ML estimates for materials that may not exist.

[ML-r2SCAN+rVV10 with HSE06 band edges] cubic BaF2 (111)/tetragonal Ga2Te5 (121) heterojunction: band offset CBM(BaF2) − CBM(Ga2Te5) = 3.24 eV
[ML-DFT (r2SCAN)] yttrium copper arsenide (YCuAs2) [P4/nmm, No. 129]: product of electrical resistivity ρ and carrier mean free path λ = 19.2 ×10⁻¹⁶ Ω m²
[ML-r2SCAN+rVV10] strontium calcium thallium arsenide (Sr2CaTl2As4) [C2/m, No. 12], at 300 kelvin: phonon thermal diffusivity = 0.69 mm²/s
[ML-r2SCAN+rVV10] Zr6Sb30S11 [P-1, No. 2]: F_vib including zero-point energy at 50 K = 25.6 meV/atom
[ML-DFT (r2SCAN)] Mg2Ti6Pd6Pb3 [I4/mmm]: ε″ (interband, 1.25 eV) = 32.5
[ML-r2SCAN shifted to the HSE06 gap] barium zinc molybdenum nitride (BaZn2MoN4) [Cmmm, No. 65]: static refractive index n(0) = 2.58
[ML-r2SCAN+rVV10 shifted to the HSE06 gap] potassium cerium yttrium sulfide (K3Ce2YS6) [P1, No. 1]: 589 nm birefringence = 0.095
[ML-r2SCAN+rVV10] Ag2CuPTe4 [I-42m, No. 121]: wavelength of the reflectance dip = 583 nm